Properties predicted by machine learning for known or invented materials (not simulated directly).

Compound	Functional	Remark	Electron barrier height [eV]
NdSb(100)/tetragonal PbTiO₃(100) interface	ML-r²SCAN+rVV10 with HSE06 band edges	this method failed a lab check; 4f levels left out	0.28